| Crystal | Symmetry | Case | Theory | Remark | Result |
|---|---|---|---|---|---|
| ZnAl2S4 | I-42m | (103) surface | ML-r²SCAN | - | specific surface energy 0.67 J/m² |
| orthorhombic cadmium zirconate | Pna2_1 | - | ML-HSE06 | - | predicted bandgap 4.24 eV |
| monoclinic RbNb6B3O20 | P2 | T/K = 300 | ML-r²SCAN | - | isotopically pure lattice thermal conductivity 2.61 W/m-K |
| V on diamond(110) | - | - | ML-r2SCAN with HSE06 band edges | this method failed a lab check | n-SBH 4.32 eV |
| tetragonal K2Cr2PtSe2O7(112) slab | I4mm | - | ML-r2SCAN+D4 | - | VBM depth below vacuum 4.52 eV |
| orthorhombic RbCeMnS3(170) slab | Cmcm | - | ML-r2SCAN+rVV10 | - | VBM depth below vacuum 2.99 eV |
| tetragonal Rb2K5Au3O2(103) slab | I4/mmm | from the bulk band edges | ML-r²SCAN | - | VBM depth below vacuum 2.19 eV |
| orthorhombic Rb2HfAs2 | Ibam | - | ML-r²SCAN | - | ε_inf 5.78 |